potassium bismuthide (0001)/zirconium diselenide (0001) by ML-r2SCAN+rVV10 with HSE06 band edges → ΔE_v (film relative to the substrate) 0.6 eV
Mg₂NF (001)/YAG (100) by ML-r2SCAN+rVV10 with HSE06 band edges → ΔE_v (film relative to the substrate) 2.6 eV
indium monoselenide (0001) [P6₃/mmc]/trigonal germanium dioxide (101̄0) by ML-r2SCAN+rVV10 with HSE06 band edges → ΔE_v (film relative to the substrate) 3.3 eV
SrMg₂Sb₂ (0001)/magnesium stannide (111) by ML-r2SCAN+rVV10 with HSE06 band edges → ΔE_v (film relative to the substrate) -0.7 eV
copper(I) bromide (110)/indium(I) iodide (111), fit 2 by ML-r2SCAN+rVV10 with HSE06 band edges → ΔE_v (film relative to the substrate) -0.4 eV
P63mc ZnO(11-20) on P-4m2 HgCdTe2(100) [zincblende (110)] by ML-r2SCAN+rVV10 with HSE06 band edges → ΔE_v (film relative to the substrate) -1.7 eV
F-43m CdS(100) on P-6m2 GaSe(0001) by ML-r2SCAN+rVV10 with HSE06 band edges → ΔE_v (film relative to the substrate) -0.1 eV
calcium titanate (100)/silicon (100), fit 2 by ML-r2SCAN+rVV10 with HSE06 band edges → ΔE_v (film relative to the substrate) -3.3 eV
calcium magnesium nitride (101̄1)/ZnPtF₆ (011̄2) by ML-r2SCAN+rVV10 with HSE06 band edges → ΔE_v (film relative to the substrate) 2.8 eV
F-43m InP(110) on I4/mmm La2O2Te(102), fit 2 by ML-r2SCAN+rVV10 with HSE06 band edges → ΔE_v (film relative to the substrate) -0.5 eV
Pa-3 MgTe2(100) on Pnma YF3(101) by ML-r2SCAN+rVV10 with HSE06 band edges → ΔE_v (film relative to the substrate) 6.2 eV
gallium(II) sulfide (0001)/RuAl₂ (001), fit 2 by ML-r2SCAN+rVV10 with HSE06 band edges → ΔE_v (film relative to the substrate) -1.9 eV
KAs (001)/hexagonal cadmium selenide (112̄0), fit 2 by ML-r2SCAN+rVV10 with HSE06 band edges → ΔE_v (film relative to the substrate) 1.7 eV
calcium cyanamide (011̄2)/zinc tin arsenide (110), fit 2 by ML-r2SCAN+rVV10 with HSE06 band edges → ΔE_v (film relative to the substrate) -1.9 eV
lithium telluride (110)/SrN₆ (001) by ML-r2SCAN+rVV10 with HSE06 band edges → ΔE_v (film relative to the substrate) 2.3 eV
C2/c SrAl4O7(100) on P4mm BaTiO3(100) by ML-r2SCAN+rVV10 with HSE06 band edges → ΔE_v (film relative to the substrate) -0.3 eV
silica (001) [P4₁2₁2]/RbLuS₂ (0001) by ML-r2SCAN+rVV10 with HSE06 band edges → ΔE_v (film relative to the substrate) -4.6 eV
Cs₂HgO₂ (001)/aluminum arsenide (110), fit 3 by ML-r2SCAN+rVV10 with HSE06 band edges → ΔE_v (film relative to the substrate) 0.9 eV
Fm-3m Rb2S(111) on I41/a CaMoO4(001), fit 2 by ML-r2SCAN+rVV10 with HSE06 band edges → ΔE_v (film relative to the substrate) 3.9 eV
lutetium nitride (100)/Bi₂Te₂Se (0001) by ML-r2SCAN+rVV10 with HSE06 band edges → ΔE_v (film relative to the substrate) 0.8 eV
lead sulfide (100)/copper aluminum disulfide (110) by ML-r2SCAN+rVV10 with HSE06 band edges → ΔE_v (film relative to the substrate) 0.5 eV
P-4m2 CdZnTe2(100) [zincblende (110)] on Fm-3m BaS(100) by ML-r2SCAN+rVV10 with HSE06 band edges → ΔE_v (film relative to the substrate) 1.1 eV
Pnma MoO3(100) on P42/mnm GeO2(110) by ML-r2SCAN+rVV10 with HSE06 band edges → ΔE_v (film relative to the substrate) -0.4 eV
cubic hafnium oxide (110)/indium vanadate (010) by ML-r2SCAN+rVV10 with HSE06 band edges → ΔE_v (film relative to the substrate) 1.5 eV
SrBi₂O₄ (100)/silicon (110), fit 2 by ML-r2SCAN+rVV10 with HSE06 band edges → ΔE_v (film relative to the substrate) -1.9 eV
silver sulfate (011)/magnesium oxide (100) by ML-r2SCAN+rVV10 with HSE06 band edges → ΔE_v (film relative to the substrate) -0.1 eV
strontium zinc oxide (100)/antimony trisulfide (100) by ML-r2SCAN+rVV10 with HSE06 band edges → ΔE_v (film relative to the substrate) -0.6 eV
Cu₂CdGeTe₄ (001)/CZTS (100) by ML-r2SCAN+rVV10 with HSE06 band edges → ΔE_v (film relative to the substrate) 0.9 eV
LaAsTe (001)/cadmium chloride (0001) by ML-r2SCAN+rVV10 with HSE06 band edges → ΔE_v (film relative to the substrate) 4.6 eV
zinc fluoride (100)/SiGe (110) by ML-r2SCAN+rVV10 with HSE06 band edges → ΔE_v (film relative to the substrate) -5.1 eV
bismuth telluride (0001)/silver orthogermanate (111) [P4₂/n] by ML-r2SCAN+rVV10 with HSE06 band edges → ΔE_v (film relative to the substrate) 0.2 eV
calcium peroxide (001)/Ag₂GeS₃ (110) by ML-r2SCAN+rVV10 with HSE06 band edges → ΔE_v (film relative to the substrate) -0.9 eV